Estimates for ideal, clean interfaces

According to ML-predicted r2SCAN+rVV10, the cubic FeNi3(110)/β-TeO3(0001) interface (remark: this method failed a lab check: work of separation) has a work of interfacial separation of 4.35 J/m2.

At the ML-predicted r2SCAN+rVV10 level, the C49 zirconium disilicide (010)/413 MAX phase AlTi4N3(0001) interface shows a work of interfacial separation of 5.4 J/m2.

According to ML-predicted r2SCAN+rVV10, P-3m1 Zr5Te6(10-10) on R-3 CrI3(0001) (remark: this method failed a lab check: work of separation) has a work of interfacial separation of 0.29 J/m2.

At the ML-predicted r2SCAN+rVV10 level, R-3m PtCoO2(0001) on P-421c Pd4S(110) shows a work of interfacial separation of 4.61 J/m2.

According to ML-predicted r2SCAN+rVV10, the tetragonal titanium aluminide (001)/cubic potassium hexafluorosilicate (111) interface (remark: this method failed a lab check: work of separation) has a work of interfacial separation of 0.14 J/m2.

According to ML-predicted r2SCAN+rVV10, the C49 zirconium disilicide (001)/cubic thorium mononitride (100) interface has a work of interfacial separation of 1.99 J/m2.

According to ML-predicted r2SCAN+rVV10, the body-centered cubic molybdenum(100)/orthorhombic lanthanum ferrite (100) interface (remark: this method failed a lab check: work of separation) has a work of interfacial separation of 2.58 J/m2.

According to ML-predicted r2SCAN+rVV10, the cubic LaRh2(110)/hexagonal tantalum diboride (10-11) interface has a work of interfacial separation of 3.3 J/m2.

At the ML-predicted r2SCAN+rVV10 level, CuAu(101) on Ta-terminated tungsten carbide-type tantalum nitride (10−11) (remark: this method has passed no lab check, and failed one on pairs that react) shows a work of separation (WoS) of 3.51 J/m2.

According to ML-predicted r2SCAN+rVV10, the cubic LaPt2(111)/monoclinic zirconium triselenide (001) interface (remark: this method failed a lab check: work of separation) has a work of interfacial separation of 1.7 J/m2.

According to ML-predicted r2SCAN+rVV10, P63/mmc Ho(10-10) on Cmc21 Zn2PN3(100) (remark: this method failed a lab check: work of separation) has a work of interfacial separation of 2.52 J/m2.

According to ML-predicted r2SCAN+rVV10, the cubic tetrairon nitride (100)/NaCl-type sodium iodide (110) interface (remark: this method failed a lab check: work of separation) has a work of interfacial separation of 0.65 J/m2.